Estimates from a network trained on simulations for possibly hypothetical materials:

Al₀.₈₇₅Ga₀.₁₂₅As/Al₀.₆₈₇₅Ga₀.₃₁₂₅As interface, coherently strained to (110)-oriented Ge by ML-HSE06 with spin–orbit coupling => estimated second layer's gap 1.95 eV
In₀.₈₁₂₅Ga₀.₁₈₇₅As/Zn₀.₃₁₂₅Mg₀.₆₈₇₅Te interface, coherently strained to (001)-oriented CdTe by ML-HSE06 with spin–orbit coupling => estimated second layer's gap 2.25 eV
Al₀.₉₃₇₅Ga₀.₀₆₂₅As₀.₄₃₇₅Sb₀.₅₆₂₅/InP interface, coherently strained to (001)-oriented GaSb by ML-HSE06 with spin–orbit coupling => estimated second layer's gap 0.88 eV
In₀.₂₅Ga₀.₇₅As₀.₁₈₇₅Sb₀.₈₁₂₅/In₀.₇₅Al₀.₂₅As interface, coherently strained to (110)-oriented In₀.₃₇₅Al₀.₆₂₅As by ML-HSE06 with spin–orbit coupling => estimated second layer's gap 0.92 eV
Cd₀.₉₃₇₅Mg₀.₀₆₂₅Se₀.₂₅Te₀.₇₅/Hg₀.₂₅Zn₀.₀₆₂₅Cd₀.₆₈₇₅Te interface, coherently strained to (001)-oriented CdSe₀.₀₆₂₅Te₀.₉₃₇₅ by ML-HSE06 with spin–orbit coupling => estimated second layer's gap 0.81 eV
InAs₀.₅P₀.₅/Zn₀.₁₂₅Mg₀.₈₇₅S₀.₃₇₅Se₀.₆₂₅ interface, coherently strained to (001)-oriented GaAs by ML-HSE06 with spin–orbit coupling => estimated second layer's gap 3.41 eV
GaAs₀.₃₁₂₅Sb₀.₆₈₇₅/Hg₀.₃₁₂₅Cd₀.₆₈₇₅Se interface, coherently strained to (001)-oriented ZnTe by ML-HSE06 with spin–orbit coupling => estimated second layer's gap 0.76 eV
AlAs₀.₇₅P₀.₂₅/Al₀.₂₅Ga₀.₇₅As₀.₉₃₇₅Sb₀.₀₆₂₅ interface, coherently strained to (001)-oriented AlAs₀.₃₇₅P₀.₆₂₅ by ML-HSE06 with spin–orbit coupling => estimated second layer's gap 1.53 eV
GaP/In0.125Ga0.875As0.875P0.125 on GaAs(001) by ML-HSE06 with spin–orbit coupling => estimated second layer's gap 1.24 eV
In₀.₃₇₅Al₀.₆₂₅Sb/AlSb interface, coherently strained to (110)-oriented GaSb by ML-HSE06 with spin–orbit coupling => estimated second layer's gap 1.43 eV
Zn0.375Cd0.625S0.6875Te0.3125/In0.1875Al0.8125As0.6875Sb0.3125 on InP(001) by ML-HSE06 with spin–orbit coupling => estimated second layer's gap 1.66 eV
Hg₀.₅Cd₀.₅S/In₀.₁₈₇₅Al₀.₈₁₂₅As₀.₆₈₇₅Sb₀.₃₁₂₅ interface, coherently strained to (001)-oriented GaP₀.₂₅Sb₀.₇₅ by ML-HSE06 with spin–orbit coupling => estimated second layer's gap 1.62 eV
In₀.₆₈₇₅Al₀.₃₁₂₅As₀.₇₅Sb₀.₂₅/AlAs₀.₆₂₅Sb₀.₃₇₅ interface, coherently strained to (001)-oriented GaSb by ML-HSE06 with spin–orbit coupling => estimated second layer's gap 1.19 eV
GaAs0.8125P0.1875/ZnSe on ZnSe(001) by ML-HSE06 with spin–orbit coupling => estimated second layer's gap 2.35 eV
Al0.125Ga0.875As0.625Sb0.375/GaAs0.875Sb0.125 on In0.125Al0.875P(001) by ML-HSE06 with spin–orbit coupling => estimated second layer's gap 1.10 eV
InP/GaAs0.125P0.875 on GaAs(001) by ML-HSE06 with spin–orbit coupling => estimated second layer's gap 1.59 eV
Mg₀.₁₂₅Zn₀.₈₇₅O/Cd₀.₂₅Zn₀.₇₅O interface, coherently strained to (0001)-oriented Cd₀.₁₈₇₅Zn₀.₈₁₂₅O by ML-HSE06 with spin–orbit coupling => estimated second layer's gap 1.87 eV
AlAs0.0625Sb0.9375/In0.25Al0.375Ga0.375Sb on GaAs0.375Sb0.625(110) by ML-HSE06 with spin–orbit coupling => estimated second layer's gap 0.72 eV
In0.1875Al0.125Ga0.6875As/ZnS0.5625Te0.4375 on Ge(110) by ML-HSE06 with spin–orbit coupling => estimated second layer's gap 2.18 eV
Al₀.₁₂₅Ga₀.₈₇₅N/In₀.₁₈₇₅Ga₀.₈₁₂₅N interface, coherently strained to (10−10)-oriented GaN by ML-HSE06 with spin–orbit coupling => estimated second layer's gap 2.55 eV
Si₀.₁₂₅Ge₀.₈₇₅/Hg₀.₃₁₂₅Mg₀.₆₈₇₅S interface, coherently strained to (001)-oriented In₀.₁₂₅Al₀.₈₇₅As by ML-HSE06 with spin–orbit coupling => estimated second layer's gap 2.55 eV
In₀.₅Al₀.₅As₀.₅Sb₀.₅/In₀.₃₁₂₅Al₀.₆₈₇₅As₀.₁₂₅P₀.₈₇₅ interface, coherently strained to (001)-oriented AlP₀.₃₁₂₅Sb₀.₆₈₇₅ by ML-HSE06 with spin–orbit coupling => estimated second layer's gap 1.54 eV
Ge/Si₀.₉₆₈₇₅Ge₀.₀₃₁₂₅ interface, coherently strained to (110)-oriented GaAs by ML-HSE06 with spin–orbit coupling => estimated second layer's gap 0.87 eV
In₀.₃₁₂₅Ga₀.₆₈₇₅As₀.₃₇₅Sb₀.₆₂₅/Al₀.₅₆₂₅Ga₀.₄₃₇₅Sb interface, coherently strained to (001)-oriented InAs by ML-HSE06 with spin–orbit coupling => estimated second layer's gap 1.22 eV
CdTe/Hg₀.₀₆₂₅Mg₀.₉₃₇₅S interface, coherently strained to (001)-oriented GaAs by ML-HSE06 with spin–orbit coupling => estimated second layer's gap 3.86 eV
In₀.₇₅Ga₀.₂₅As/Al₀.₃₁₂₅Ga₀.₆₈₇₅As interface, coherently strained to (001)-oriented GaAs by ML-HSE06 with spin–orbit coupling => estimated second layer's gap 1.70 eV
In₀.₈₁₂₅Al₀.₁₂₅Ga₀.₀₆₂₅As/In₀.₃₁₂₅Al₀.₆₈₇₅As₀.₅₆₂₅Sb₀.₄₃₇₅ interface, coherently strained to (110)-oriented GaSb by ML-HSE06 with spin–orbit coupling => estimated second layer's gap 1.12 eV
GaAs₀.₁₂₅P₀.₆₂₅Sb₀.₂₅/GaSb interface, coherently strained to (001)-oriented InP by ML-HSE06 with spin–orbit coupling => estimated second layer's gap 0.65 eV
In₀.₄₃₇₅Ga₀.₅₆₂₅As₀.₃₇₅Sb₀.₆₂₅/AlSb interface, coherently strained to (001)-oriented InP by ML-HSE06 with spin–orbit coupling => estimated second layer's gap 1.07 eV
In₀.₁₂₅Al₀.₄₃₇₅Ga₀.₄₃₇₅N/Al₀.₃₁₂₅Ga₀.₆₈₇₅N interface, coherently strained to (0001)-oriented AlN by ML-HSE06 with spin–orbit coupling => estimated second layer's gap 3.92 eV
In₀.₅Ga₀.₅As₀.₁₈₇₅P₀.₈₁₂₅/GaAs₀.₁₈₇₅P₀.₈₁₂₅ interface, coherently strained to (110)-oriented InAs by ML-HSE06 with spin–orbit coupling => estimated second layer's gap 0.317 eV
In₀.₆₈₇₅Ga₀.₃₁₂₅As/GaSb interface, coherently strained to (110)-oriented GaSb by ML-HSE06 with spin–orbit coupling => estimated second layer's gap 0.588 eV